These calculated values have been blurred a little, so none is exact

A nearest-neighbor pair of a vacant O site and Al substituting for Ti in rutile TiO2 (space group P42/mnm) was studied in approximate HSE06 (remark: sensitive to the host's soft mode), where its association energy for Al_Ti(-1) + v_O(+1) → Al_Ti–v_O(0) equals 0.08 eV.

Within approximate HSE06, C migration by the interstitial mechanism in Sc2O3 (space group Ia-3) (bixbyite, charge -2) is found to have a long-range migration barrier (in all three dimensions) of 2.32 eV.

Within approximate HSE06, the Ga-on-Si substitution directly beside a single Zr atom replacing Si in α-quartz SiO2 (space group P3221) is found to have a transition level for 0/-1 relative to the VBM of 1.37 eV.

Within approximate r2SCAN, P substituting N and migrating via a N vacancy carrying total charge +1 in BN (space group F-43m) (zinc-blende) is found to have a diffusion barrier (in all three dimensions) of 7.51 eV.

C at a site normally held by Ge paired with a vacant Ge site at nearest-neighbour distance in diamond-cubic Ge was studied in approximate HSE06, where its complex binding energy, C_Ge(0) + v_Ge(-2) → C_Ge–v_Ge(-2) equals 0 eV.

C on O's site next to interstitial H in monoclinic HfO2 was studied in approximate HSE06 (remark: C_O–H_i(+5) may not be converged), where its +5/+3 charge-state transition energy above the VBM equals 2.09 eV.

Within approximate HSE06, the 1NN complex of a single Al atom replacing Si with the In_Si substitutional defect in diamond cubic Si (space group Fd-3m) is found to have a defect-pair binding energy for Al_Si(-1) + In_Si(0) → Al_Si–In_Si(-1) of 0.12 eV.

Substitutional Li on the Ga sublattice next to a Zn_Ga substitution in β-Ga2O3 was studied in approximate HSE06, where its binding energy when E_F lies at the conduction band's bottom equals -1.22 eV.

A vacancy on the O sublattice adjacent to the F-on-O substitution in zircon, ZrSiO4 was studied in approximate HSE06, where its ε(+3/+1) referenced to the valence band edge equals 3.11 eV.

Within approximate r2SCAN, interstitial B diffusion in MoS2 (space group P63/mmc) (bulk 2H, charge +1) is found to have a rate-limiting migration barrier (within the (0 0 1) plane) of 0.04 eV.

The N_i defect paired with the N interstitial at nearest-neighbour distance in 4H-SiC was studied in approximate HSE06 (remark: N_i can rearrange into a lower defect), where its energy released by the reaction N_i(0) + N_i(0) → N_i–N_i(0) equals 1.88 eV.

Within approximate HSE06, molybdenum in place of one indium atom beside a C_O substitution in bixbyite In2O3 (remark: a level of C_O–Mo_In may be missing) is found to have a position of the +3/+1 level above the VBM of 2.05 eV.

Within approximate HSE06, aluminum at a lanthanum site next to a Zr_La substitution in A-type La2O3 (remark: the host may rearrange around Al_La–Zr_La(+2)) is found to have a fixed-charge binding energy for Al_La(+1) + Zr_La(+1) → Al_La–Zr_La(+2) of 0.14 eV.

A V_Ga vacancy in InGaZnO4 (space group P2/m) (an ordered alloy) was studied in approximate HSE06 (remark: the host may rearrange around v_Ga(0); v_Ga can rearrange into a lower defect), where its 0/-3 level below the conduction band minimum equals 0.82 eV.

Within approximate HSE06, a vacancy of Ga next to interstitial H in cubic GaSb is found to have a position of the -1/-2 level above the VBM of 0.3 eV.

O on P's site next to S on P's site in zinc-blende GaP was studied in approximate HSE06, where its reaction energy gain for O_P(+1) + S_P(+1) → O_P–S_P(+2) equals -0.36 eV.